Estimated by a model fitted to DFT

## beta-silicon nitride [#176], beryllium-vacancy pair (Be(Si)–V(Si))
ML-estimated HSE06 results
association energy for (Be(Si)-V(Si))[−3] from Be(Si)[−2] + V(Si)[−1] (positive means attraction): -0.3 eV

## germanium, antimony-manganese pair (Sb(Ge)–Mn(i))
surrogate HSE06 results
association energy for neutral defects (positive means attraction): 0.16 eV

## molybdenite (molybdenum disulphide) [#194], chlorine-tin pair (Cl(S)–Sn(Mo))
ML-predicted HSE06 results
association energy for E_F at the VBM (positive means attraction): 0.61 eV

## α-quartz GeO2 [P3121], F on O's site next to interstitial Co
surrogate HSE06 results
association energy for (F(O)-Co(i))[+2] from F(O)[+1] + Co(i)[+1] (positive means attraction): -0.56 eV

## carbon [#227], hydrogen-nitrogen pair (H(i)–N(i))
ML-estimated HSE06 results
association energy for (H(i)-N(i))[0] from H(i)[0] + N(i)[0] (positive means attraction): 3.65 eV

## gallium(III) nitride, silicon-oxygen pair (Si(Ga)–O(i))
surrogate HSE06 results
remark: shallow levels aren't counted
(+1/−1) level relative to the valence band maximum: 2.28 eV

## hexagonal lanthana [#164], sodium-lanthanum pair (Na(La)–La(i))
ML-estimated HSE06 results
remark: shallow levels aren't counted
(−2/−3) level's depth below the conduction band minimum: 0.03 eV

## Al2O3 [R-3c], Y migration by the interstitial mechanism, corundum, charge +3
ML-estimated r2SCAN results
migration barrier: 3.87 eV

## silicon carbide [#186], molybdenum hopping between interstitial positions, 4H, charge state +2
estimated HSE06 results
migration barrier: 3.36 eV

## beta-gallium(III) oxide [#12], lithium-oxygen pair (Li(Ga)–O(i))
ML-HSE06 results
association energy for neutral defects (positive means attraction): 2.1 eV

## MgO [Fm-3m], Al on Mg's site next to interstitial Cu
ML-predicted HSE06 results
association energy for neutral defects (positive means attraction): 1.77 eV

## monoclinic HfO2 [P21/c], Ta on Hf's site next to interstitial K
ML-estimated HSE06 results
association energy for E_F at the CBM (positive means attraction): 0.28 eV

## HZO [#7], tantalum-sodium pair (Ta(Hf)–Na(i)), modeled as an ordered alloy
surrogate HSE06 results
association energy for (Ta(Hf)-Na(i))[−2] from Ta(Hf)[−3] + Na(i)[+1] (positive means attraction): 1.02 eV

## zinc-blende GaAs [F-43m], Cu on Ga's site next to Mg on Ga's site
surrogate HSE06 results
association energy for E_F at midgap (positive means attraction): -0.36 eV

## alpha-stannous oxide, carbon-niobium pair (C(O)–Nb(Sn))
estimated HSE06 results
association energy for E_F at midgap (positive means attraction): 0.32 eV

## cadmium telluride, cadmium-tellurium pair (Cd(i)–Te(i))
ML-HSE06 results
association energy for E_F at the CBM (positive means attraction): 0.46 eV